Surrogate-model predictions

When Ba on Al's site next to Cl on O's site in alpha-Al2O3 (R-3c) is calculated with ML-estimated HSE, the binding energy (positive if they attract) (Fermi level at the conduction band's bottom) is 0.71 eV. When a substitutional platinum dopant adjacent to a silicon interstitial in diamond cubic elemental silicon (Fd-3m, #227) is calculated with estimated HSE (remark: shallow levels aren't counted), the transition level above valence band (+2/+1) is 0.23 eV. We ran estimated HSE on antisite boron on the nitrogen sublattice adjacent to bromine incorporated on the nitrogen sublattice in h-boron nitride (P6_3/mmc, #194) (remark: shallow levels aren't counted) and found that its transition level above valence band (+2/+1) is 1.49 eV. We ran ML-estimated HSE on oxygen incorporated on the nitrogen sublattice adjacent to a vanadium interstitial in alpha-gallium mononitride and found that its binding energy (positive if they attract) (O_N(+1) + vanadium_i(+3) → O_N–vanadium_i(+4)) is -1.8 eV. We ran surrogate HSE on titanium incorporated on the hafnium sublattice adjacent to a cobalt interstitial in ordered Hf0.5Zr0.5O2 (Pc, #7) (alloy in an ordered configuration) and found that its binding energy (positive if they attract) (Ti_Hf(-1) + Co_i(0) → Ti_Hf–Co_i(-1)) is 0.47 eV. We ran estimated HSE on Mn on Hf's site next to interstitial O in monoclinic HfO2 (P21/c) (remark: shallow levels aren't counted) and found that its transition level above valence band (+1/0) is 1.13 eV. When aluminum incorporated on the silicon sublattice adjacent to aluminum incorporated on the silicon sublattice in beta-trisilicon tetranitride is calculated with estimated HSE, the binding energy (positive if they attract) (between neutral defects) is 0.31 eV. We ran surrogate HSE on oxygen incorporated on the arsenic sublattice adjacent to a cobalt interstitial in ZB gallium monoarsenide (remark: shallow levels aren't counted) and found that its transition level below conduction band (+2/0) is 0.91 eV.